Estimates, from a fitted model

For each compound: ML-estimated band gap E_g [electronvolts]; ML-estimated highest zone-center phonon frequency [THz]; ML-estimated Debye temperature Θ_D [K]; ML-estimated high-frequency dielectric constant
ordered Rb$_{0.5}$K$_{2.5}$PS$_4$ is 3.59 17.7 206 3.4
CdTlI$_{2.94}$Cl$_{0.06}$ is 2.72 4.56 110 5.4
Ca$_{2}$BN$_{2}$Cl$_{0.6}$Br$_{0.4}$ is 4.31 51.9 366 3.5
Zn$_{3}$Mn$_{5}$Sn$_{3}$O$_{16}$ is 2.06 20.2 462 4.6
BaGa$_{2}$SnS$_{6}$ is 2.88 12.1 251 5.2
Fe$_{4}$As$_{10}$Ba$_{0.4}$Pb$_{0.6}$O$_{22}$ is 2.26 25.5 295 3.8
B0.08C0.92 is 3.65 46.5 1604 6.4
Sn$_{2}$TeCl$_{6}$ (P4/mnc) is 2.70 9.80 146 4.0
LiMgP$_{0.55}$V$_{0.45}$O$_{4}$ is 3.59 31.9 631 3.0
Ga2Hg2Se3S2 is 1.89 11.4 184 7.2
BaMg4Sn2O9 is 4.29 21.6 486 3.4
AlSb$_{2}$S$_{2}$BrCl$_{4}$ is 2.44 13.8 171 4.9
SnS$_{1.72}$Te$_{0.28}$ is 1.53 10.1 213 7.6
ScAlTe$_{3}$ is 1.06 10.6 194 8
In$_{4}$GeS$_{7}$ is 2.10 11.2 244 7.0
MnCu$_{2}$SnO$_{4}$ is 1.67 20.0 351 5.2
CoTeSe$_{6}$S is 1.30 11.3 182 11
SmTe$_{2}$O$_{4}$ is 3.09 20.5 284 4.7
V$_{3}$AgSe$_{2}$O$_{12}$ is 2.11 30.0 336 5.0
Te0.1MoSe1.9 is 1.45 10.7 255 14
FeBaO$_{2}$ is 1.71 17.7 337 4.7
Gd$_{1.92}$Pr$_{0.08}$Te$_{4}$O$_{11}$ is 3.81 23.5 286 4.5
TlPbSeI$_{7}$ is 1.39 5.46 100 7.2
Zn$_{0.3}$Cd$_{2.7}$P$_{2}$ is 0.79 9.29 231 13
NaSi$_{3}$P$_{3}$ is 2.22 16.8 373 7.9
Ba$_{2}$FeAsSe$_{5}$ is 0.91 8.56 189 7.3
Li$_{0.09}$Co$_{0.91}$O is 2.43 15.4 508 5.4
Rb$_{2}$SnBr$_{3}$Cl$_{2.94}$I$_{0.06}$ is 3.03 8.69 136 3.0
Zn2CsBBr2O3 is 5.95 37.2 194 2.6
Sn$_{2}$GeTe$_{4}$ is 0.21 5.09 168 29
CrGe$_{6}$Sb$_{3}$S$_{12}$ is 1.39 12.0 239 9
WSe$_{0.6}$S$_{0.4}$Cl$_{4}$ is 2.10 15.9 136 4.6